# ML estimates for materials that may not exist (not calculations)

We ran ML-DFT-r2SCAN on intermetallic NiIr$_{64}$ (P-43m, No. 215) (remark: probably metallic, and in good metals electrons carry most of the heat) and found that its minimum lattice thermal conductivity is 1.08 W/(m K). We ran ML-DFT-r2SCAN on the cobalt palladium germanide CoPd$_{3}$Ge$_{2}$ (Cmmm, No. 65) and found that its cohesive energy with spin-orbit coupling is 4.35 eV/atom. When Cu(001) on YOF(0001) (rhombohedral oxyfluoride structure) is calculated with ML-r2SCAN+rVV10 (remark: this method failed a lab check), the work of adhesion (at most twice the metal's surface energy) is 0.478 J/m². We ran ML-r2SCAN+rVV10 on K12P6Pd3Se16S8 (P-1) and found that its estimated band gap with spin-orbit coupling is 1.55 eV. When Sr14Ni10AgAs17 (Fmmm) is calculated with ML-r2SCAN+rVV10, the interband ε2 (1.25 eV) is 12.7. We ran ML-DFT-r2SCAN on the hafnium tantalum carbide Hf$_{4}$Ta$_{2}$C$_{5}$ (C2/m, No. 12) and found that its interband ε2 (1.5 eV) is 19.0. When the scandium osmium oxide ScOsO$_{4}$ (P2/c, No. 13) is calculated with ML-r2SCAN shifted to the HSE06 gap, the efficiency of an ideal solar cell 0.5 μm thick by direct absorption is 14.2 %. We ran ML-r2SCAN+rVV10 on Ga$_{2}$SiTe$_{3}$ (Cc, No. 9) and found that its cohesive energy with spin-orbit coupling is 3.07 eV/atom. When intermetallic Al$_{10}$Cu$_{3}$Ni$_{6}$Pd (P4/mmm, No. 123) is calculated with ML-DFT-r2SCAN, the log moment slope with log volume is 3.00. When CsTa2(As3O10)(AsO4)2 (P-1) is calculated with ML-r2SCAN shifted to the HSE06 gap, the direct absorption at 589 nm is 0.0 per μm. We ran ML-DFT-r2SCAN on ordered Ba$_{1.5}$Ca$_{1.5}$Zn$_{4}$Pd$_{2}$Pt$_{2}$ (R-3m, No. 166) and found that its formation energy with spin-orbit coupling is -0.64 eV/atom. When the bismuth gallium oxide BiGa$_{3}$O$_{6}$ (P-1, No. 2) is calculated with ML-DFT-r2SCAN, the birefringence is 0.097.